Approximate values: calculated results with some random noise added.

Question: For interfacial Cu_i in Si0.5Ge0.5/Si(001) (1.69×10¹⁴ per cm²) (remark: another sort of site lies lower; the alloy is an ordered stand-in), what is the segregation energy (from the interior of Si0.5Ge0.5) in approximate HSE06? Answer: -0.2 eV.
[approximate HSE06] The segregation energy (from the interior of Si0.75Ge0.25) for Sn_Ge or Sn_Si at the interface between Si and the Si0.75Ge0.25(001) substrate (1.66×10¹⁴ per cm²) (remark: the alloy is an ordered stand-in) is about 0.04 eV.
For a system consisting of In replacing Ge or Si at the interface between Si0.5Ge0.5 and the Si(110) substrate (1.19×10¹⁴ per cm²) (remark: the alloy is an ordered stand-in), the approximate r2SCAN segregation energy (from the interior of Si0.5Ge0.5) is about -0.03 eV.
Here the segregation energy (from the interior of Si) for Zn replacing Ge or Si at the interface between Si0.5Ge0.5 and the Si(111) substrate (1.95×10¹⁴ per cm²) (remark: the alloy is an ordered stand-in) is given by approximate r2SCAN as about -0.5 eV.
This section concerns an interfacial Zn_Ge or Zn_Si defect in the Ge/Si(001) heterostructure (1.69×10¹⁴ per cm²), whose segregation energy (from the interior of Ge) in approximate r2SCAN is 0.12 eV.
For the segregation energy (from the interior of Si) of Al replacing Ge or Si at the interface between Si0.75Ge0.25 and the Si(110) substrate (0.6×10¹⁴ per cm²) (remark: the alloy is an ordered stand-in), approximate r2SCAN yields -0.1 eV.
[approximate r2SCAN] The segregation energy (from the interior of Si0.25Ge0.75) for B in place of Ge or Si at the interface of Ge on Si0.25Ge0.75(001) (1.59×10¹⁴ per cm²) (remark: the alloy is an ordered stand-in) is about -0.06 eV.
In approximate r2SCAN, the segregation energy (from the interior of Ge) associated with an interfacial Sb_Ge or Sb_Si defect in the Ge/Si(001) heterostructure (1.69×10¹⁴ per cm²) is about -0.18 eV.
In this work, the segregation energy (from the interior of Si0.5Ge0.5) for Si0.5Ge0.5 on Ge(001) with a substitutional Te impurity (Ge or Si site) at the interface (0.78×10¹⁴ per cm²) (remark: the alloy is an ordered stand-in) at the approximate r2SCAN level is about 0.0 eV.
Estimated segregation energy (from the interior of InP) for the hydrogen interstitial at the interface between In0.5Ga0.5As and the InP(001) substrate (1.43×10¹⁴ per cm²) (approximate r2SCAN): 0.00 eV.
System: an interfacial C_Ge or C_Si defect in the Ge/Si(110) heterostructure (1.59×10¹⁴ per cm²); functional: approximate r2SCAN; segregation energy (from the interior of Ge): about -0.31 eV.
If you need the segregation energy (from the interior of Si0.5Ge0.5) for F as an interstitial at the interface of Si0.5Ge0.5 on Si(001) (1.69×10¹⁴ per cm²) (remark: the alloy is an ordered stand-in), approximate HSE06 gives about -0.08 eV.
What does approximate HSE06 give for the segregation energy (from the interior of Si) of Pb replacing Ge or Si at the interface between Si0.5Ge0.5 and the Si(001) substrate (1.69×10¹⁴ per cm²) (remark: the alloy is an ordered stand-in)? about -0.05 eV.
